Estimates from a network trained on simulations for real and hypothetical materials.

Within ML-r2SCAN with HSE06's shift, glassy Si30Bi5.1B3.9O36.7N24.4 (remark: a learned potential made the glass; this method failed a lab check) is found to have a predicted optical band gap (Tauc) of 4.04 eV.
Within ML-r2SCAN with HSE06's shift, glassy Si23.9Al7.5P2.7O65.9 (remark: a learned potential made the glass; this method failed a lab check) is found to have a predicted optical band gap (Tauc) of 7.07 eV.
Within ML-r2SCAN with HSE06's shift, glassy Hf21.5Ba9.1Ti5.8O63.6 (remark: a learned potential made the glass; this method failed a lab check) is found to have a predicted optical band gap (Tauc) of 4.63 eV.
Within ML-r2SCAN with HSE06's shift, glassy Si15.1In8.6Al6.2W4.5O65.7 (remark: a learned potential made the glass; this method failed a lab check) is found to have a predicted optical band gap (Tauc) of 4.52 eV.
amorphous Si60Al40 oxynitride with 28% N was studied in ML-r2SCAN with HSE06's shift (remark: a learned potential made the glass; this method failed a lab check), where its predicted optical band gap (Tauc) equals 5.55 eV.
Within ML-r2SCAN with HSE06's shift, amorphous Zn8Te92 (remark: a learned potential made the glass; this method failed a lab check) is found to have a predicted optical band gap (Tauc) of 0.53 eV.
Within ML-r2SCAN with HSE06's shift, glassy Zr29.6Al4.4O65.9 (remark: a learned potential made the glass; this method failed a lab check) is found to have a predicted optical band gap (Tauc) of 5.14 eV.
Within ML-r2SCAN with HSE06's shift, amorphous Sn69Ga16Al15 oxide (remark: a learned potential made the glass; this method failed a lab check) is found to have a predicted optical band gap (Tauc) of 2.53 eV.
amorphous Au81B19 oxide was studied in ML-r2SCAN with HSE06's shift (remark: a learned potential made the glass; this method failed a lab check), where its predicted optical band gap (Tauc) equals 3.11 eV.
Within ML-r2SCAN with HSE06's shift, glassy Al42.9O42.9N14.3 (remark: a learned potential made the glass; this method failed a lab check) is found to have a predicted optical band gap (Tauc) of 4.62 eV.
amorphous Si50Al31Nb13La6 oxide was studied in ML-r2SCAN with HSE06's shift (remark: a learned potential made the glass; this method failed a lab check), where its predicted optical band gap (Tauc) equals 4.82 eV.
Within ML-r2SCAN with HSE06's shift, glassy tungsten-germanium-selenium (16 at.% W, 13 at.% Ge and 71 at.% Se) (remark: a learned potential made the glass; this method failed a lab check) is found to have a predicted optical band gap (Tauc) of 1.63 eV.
glassy Al27.3Zr10.6O62.1 was studied in ML-r2SCAN with HSE06's shift (remark: a learned potential made the glass; this method failed a lab check), where its predicted optical band gap (Tauc) equals 5.52 eV.
Within ML-r2SCAN with HSE06's shift, glassy Ti23.3Al12O64.7 (remark: a learned potential made the glass; this method failed a lab check) is found to have a predicted optical band gap (Tauc) of 4.11 eV.
Within ML-r2SCAN with HSE06's shift, glassy Hf18.6La10.6Mg8.7O62 (remark: a learned potential made the glass; this method failed a lab check) is found to have a predicted optical band gap (Tauc) of 5.53 eV.
Within ML-r2SCAN with HSE06's shift, glassy Ti22.3Ta6.1Zr3.9O67.7 (remark: a learned potential made the glass; this method failed a lab check) is found to have a predicted optical band gap (Tauc) of 4.12 eV.
amorphous Ge38As16Sb3Te43 was studied in ML-r2SCAN with HSE06's shift (remark: a learned potential made the glass; this method failed a lab check), where its predicted optical band gap (Tauc) equals 0.44 eV.
glassy Si25.8Zn5B5O64.2 was studied in ML-r2SCAN with HSE06's shift (remark: a learned potential made the glass; this method failed a lab check), where its predicted optical band gap (Tauc) equals 5.74 eV.
Within ML-r2SCAN with HSE06's shift, glassy B23.8Mg13.4Ge4.6O58.2 (remark: a learned potential made the glass; this method failed a lab check) is found to have a predicted optical band gap (Tauc) of 5.77 eV.
Within ML-r2SCAN with HSE06's shift, glassy Hf21.7Si11.7O66.7 (remark: a learned potential made the glass; this method failed a lab check) is found to have a predicted optical band gap (Tauc) of 5.79 eV.
Within ML-r2SCAN with HSE06's shift, amorphous Si59Nb30B11 oxide (remark: a learned potential made the glass; this method failed a lab check) is found to have a predicted optical band gap (Tauc) of 4.79 eV.
glassy Si39Ba4.3O5.7N51 was studied in ML-r2SCAN with HSE06's shift (remark: a learned potential made the glass; this method failed a lab check), where its predicted optical band gap (Tauc) equals 4.37 eV.
glassy Mg44.3Ca7.8O39.2N8.6 was studied in ML-r2SCAN with HSE06's shift (remark: a learned potential made the glass; this method failed a lab check), where its predicted optical band gap (Tauc) equals 3.04 eV.
Within ML-r2SCAN with HSE06's shift, glassy Si12.8Nb10Ge5P3.4O68.9 (remark: a learned potential made the glass; this method failed a lab check) is found to have a predicted optical band gap (Tauc) of 4.66 eV.
glassy La19.2Si11.3Y7.1P4.2O29.7N28.5 was studied in ML-r2SCAN with HSE06's shift (remark: a learned potential made the glass; this method failed a lab check), where its predicted optical band gap (Tauc) equals 3.58 eV.
glassy Mg33.2W13.5O12.3N41 was studied in ML-r2SCAN with HSE06's shift (remark: a learned potential made the glass; this method failed a lab check), where its predicted optical band gap (Tauc) equals 3.35 eV.
Within ML-r2SCAN with HSE06's shift, amorphous Ge27Se64S9 (remark: a learned potential made the glass; this method failed a lab check) is found to have a predicted optical band gap (Tauc) of 1.79 eV.
Within ML-r2SCAN with HSE06's shift, glassy Si28.9B8.4Al2.8O29.9N29.9 (remark: a learned potential made the glass; this method failed a lab check) is found to have a predicted optical band gap (Tauc) of 5.09 eV.
Within ML-r2SCAN with HSE06's shift, glassy Si36.1Zr1.5O36.8N25.6 (remark: a learned potential made the glass; this method failed a lab check) is found to have a predicted optical band gap (Tauc) of 4.26 eV.
Within ML-r2SCAN with HSE06's shift, glassy Si14.7Ba13.9B11.2O60.2 (remark: a learned potential made the glass; this method failed a lab check) is found to have a predicted optical band gap (Tauc) of 6.23 eV.
amorphous Ta91Sr9 oxide was studied in ML-r2SCAN with HSE06's shift (remark: a learned potential made the glass; this method failed a lab check), where its predicted optical band gap (Tauc) equals 4.67 eV.
Within ML-r2SCAN with HSE06's shift, glassy Ta17.9Si9.7Ti2.7O69.7 (remark: a learned potential made the glass; this method failed a lab check) is found to have a predicted optical band gap (Tauc) of 4.69 eV.